# Predictions of a model fitted to DFT for real and hypothetical materials (not first-principles results)

ML-r²SCAN gives FrLiLa2O4 in Cmcm a hole effective mass of 4.9 m_e.